These calculated values have been blurred a little, so none is exact

According to approximate HSE06, B on Mg's site next to a vacancy of Mg in MgO (Fm-3m) has an E_CBM - E(+/0) of 6.18 eV.
At the approximate HSE06 level, a substitutional S atom next to a substitutional Si atom in diamond-cubic germanium (Fd-3m, no. 227) (remark: at or just beyond a band edge in HSE06) shows an E_CBM - E(0/-) of -0.07 eV.
According to approximate HSE06, Cl on Te's site next to Cl on Te's site in zinc-blende CdTe (F-43m) (remark: the host may rearrange around Cl_Te–Cl_Te(0)) has an E_CBM - E(2+/0) of 0.01 eV.
According to approximate HSE06, a substitutional S atom next to a substitutional Se atom in diamond cubic elemental silicon (Fd-3m, no. 227) has an E_CBM - E(+/0) of 0.3 eV.
According to approximate HSE06, the O vacancy next to the Sr vacancy in antiferrodistortive strontium titanium trioxide (remark: sensitive to the host's soft mode; the perfect host can distort, which the reference lacks; the host may rearrange around v_O–v_Sr(+2)) has an E_CBM - E(2+/0) of 3.06 eV.
At the approximate HSE06 level, Sc replacing Hf next to Y replacing Hf in HfZrO4 (hafnium zirconate) (Pc, no. 7) (ordered alloy) (remark: the host may rearrange around Sc_Hf–Y_Hf(+1)) shows an E_CBM - E(+/0) of 5.17 eV.
According to approximate HSE06, F replacing O next to La replacing Zr in monoclinic zirconium(IV) oxide (remark: at or just beyond a band edge in HSE06) has an E_CBM - E(0/2-) of -0.08 eV.
At the approximate HSE06 level, Sc replacing Al next to a N self-interstitial in w-aluminium nitride shows an E_CBM - E(+/0) of 3.9 eV.